Machine-learning estimates, not calculations

## TaSi2(0001) [P6422] deposited on CuNbO3(021) [C2/m]
ML-r²SCAN+rVV10 results
remark: this method failed a lab check: work of separation
work of separation: 1.89 J/m²

## Ce(001) on Ti-ended Ti3SiC2(0001) (312 MAX structure)
ML-r²SCAN+rVV10 results
remark: this method has passed no lab check, and failed one on pairs that react
work of separation: 2.81 J/m²

## P4/mcc TaTe4(100) on Fm-3m ZrN(100)
ML-r²SCAN+rVV10 results
work of separation: 1.04 J/m²

## ScB12(100) [Fm-3m] deposited on NiSi3P4(100) [I-42m]
ML-r²SCAN+rVV10 results
remark: this method failed a lab check: work of separation
work of separation: 2.35 J/m²